rhombohedral YOF (R3̄m), V_O, at the chemical potential limit most favorable to the defect / ML-r2SCAN with HSE06 band edges (remark: further charges may be stable) / formation energy with Fermi level in mid gap -1.60 eV
Ba4Co8SiAs3 (R3m) / ML-r²SCAN / bulk modulus 65 GPa
tetragonal NaZnSbSe₄ (I4̄) / ML-HSE / predicted band gap 2.25 eV
monoclinic Cs₂NpO₂Cl₄ (C2/m) / ML-HSE / predicted band gap 3.48 eV
tetragonal Si₃Ge₂Te₂Se₃ (I4̄2m) / ML-r2SCAN, from the Fermi surface / mean plasma frequency 1.29 eV
Fm-3m PrH2(111) on C2/m BaBiO3(10-1) / ML-r2SCAN+rVV10 with HSE06 band edges (remark: this method failed a lab check; 4f levels left out) / electron barrier -0.34 eV
triclinic NbO₂At (P1̄) / ML-r²SCAN / electronic permittivity by r2SCAN 7.96
Al0.5625Ga0.4375N/Mg0.375Zn0.625O on GaN(10−10) / ML-HSE06+SOC (remark: this method failed a lab check) / hole barrier from the first layer into the second -0.02 eV